crystal; space group; case; functional; remark; result
Ga2AsSb(001)–ScSn2 interface; -; -; ML-r2SCAN meta-GGA; -; interface energy 0.07 J m-2
ordered MgTe0.5S0.5; P63/mmc; Mg vacancy; ML-r²SCAN+rVV10 with HSE06 band edges; further charges may be stable; (-/0) acceptor level above the valence band 0.07 eV
amorphous Sn59Co19Mg19In3 oxide; -; -; ML-r2SCAN meta-GGA; a learned potential made the glass; static relative permittivity 14.0
melt-quenched amorphous Bi23.6Nb6.4Ga6.4Al1.1O62.5; -; -; ML-r²SCAN+rVV10; a learned potential made the glass; material density 7.27 g/cm3
FeSc2NpO8; Cmmm; (1 1 1) face, from the bulk band edges; ML-HSE06 hybrid DFT; -; ionization potential (IP) 7.47 eV
LiMg2OsH7; P63/mmc; -; ML-HSE06 hybrid DFT; -; predicted electronic band gap 4.62 eV
melt-quenched amorphous Bi20.7Nb9.1Al6.5O63.6; -; -; ML-r2SCAN meta-GGA; a learned potential made the glass; static relative permittivity 24.2
monolayer antimonene on Nb(100); -; -; ML-r²SCAN+rVV10 with HSE06 band edges; this method failed a lab check; electron injection barrier 1.17 eV
interface between largely disordered Ba3Ta and amorphous HfSiO4; -; -; ML-r2SCAN meta-GGA; a learned potential made the glass; unrelaxed work of separation 2.90 J m-2
P4/mmm CoPt(100) on P-3c1 Mg4Nb2O9(0001); -; -; ML-r²SCAN+rVV10 with HSE06 band edges; this method failed a lab check; electron injection barrier 1.45 eV
interface of Ga0.8125Al0.1875P with Ga0.5625Al0.4375As, strained to GaAs (001); -; -; ML-HSE06 + spin-orbit coupling; this method failed a lab check; barrier height for electrons going from Al0.1875Ga0.8125P to Al0.4375Ga0.5625As 0.38 eV
GaAs/Si0.65625Ge0.25Sn0.09375 on InP(001); -; -; ML-HSE06 + spin-orbit coupling; this method failed a lab check; barrier height for holes going from GaAs to Si0.65625Ge0.25Sn0.09375 -0.12 eV
CuAuTeSe3; P21/m; -; ML-r2SCAN meta-GGA; -; bulk elastic modulus 32.9 GPa
2L-VTe4Br; -; -; ML-r²SCAN+rVV10; this method failed a lab check; interfacial work of separation 0.303 J m-2
Nd3NiAlS7; P63; -; ML-r2SCAN meta-GGA; -; effective mass of holes 3.02 m_e
solid solution of zirconium in gold at a temperature of 500 K; -; -; ML-r2SCAN meta-GGA; -; free energy of solute segregation to grain boundaries -0.21 eV